Predictions of a model fitted to DFT for possibly hypothetical materials (not first-principles results):

| compound | symmetry | case | method | remark | result |
|---|---|---|---|---|---|
| trigonal Ra₄Sc₅In₆Bi₅O₄ | No. 164 | - | ML-r²SCAN | - | formation energy per atom -1.47 eV per atom |
| SrNiS2O8 | R-3 | - | ML-HSE06 | - | high-frequency relative permittivity 2.81 |
| I4/mmm TaNi2(001) on F-43m ZnSe(110), fit 2 | - | - | ML-r2SCAN+rVV10 with HSE06 band edges | this method failed a lab check | φ_Bn 0.60 eV |
| monoclinic SrIrCl₆ (113) | No. 15 | - | ML-r²SCAN | - | valence band maximum below the vacuum level 6.84 eV |
| AlN(0001) contacted by ScH₂ | - | - | ML-r²SCAN | - | interface energy per unit area 1.64 J/m2 |
| monoclinic Ca₂Zr₃O₈ | No. 12 | - | ML-r²SCAN | - | high-frequency relative permittivity 3.74 |
| monoclinic CaRuO₄ | No. 13 | neutral oxygen vacancy (V_O), O-rich | ML-r²SCAN | - | defect formation enthalpy ΔH_f 1.55 eV |
| orthorhombic ordered Ge₀.₅Si₀.₅P | No. 33 | germanium vacancy (V_Ge) | ML-HSE06 | further charges may be stable | (0/-) acceptor level above the valence band 0.74 eV |
| ZnO(10-10) contacted by V₃Si | - | - | ML-r2SCAN with HSE06 band edges | this method failed a lab check | φ_Bn -0.12 eV |
| β-Ga₂O₃(100) contacted by TaSi₂ | - | - | ML-r2SCAN with HSE06 band edges | this method failed a lab check | φ_Bn 0.38 eV |
| amorphous Sb₄₂Se₃₈Nb₂₀ | - | - | ML-r2SCAN+rVV10 | a learned potential made the glass | gravimetric density 5.68 g/cm3 |
| trigonal TlBa₂BiAsF₅ | No. 156 | - | ML-r²SCAN | - | effective mass of holes 0.57 m0 |
| TaSi₂(0001) covered by Mg(0001) | - | - | ML-r2SCAN+rVV10 | this method failed a lab check | ideal work of separation 2.20 J/m2 |
| rhombohedral GeBi₃TePSe₆ | No. 160 | - | ML-r2SCAN and r2SCAN+rVV10 | - | static dielectric constant 78 |
| orthorhombic Mn₂BiTe (001) | No. 51 | - | ML-r²SCAN | - | workfunction 4.56 eV |
| tetragonal Rh₃Zn₃Sn | No. 107 | - | ML-r²SCAN | - | predicted E_g 0.00 eV |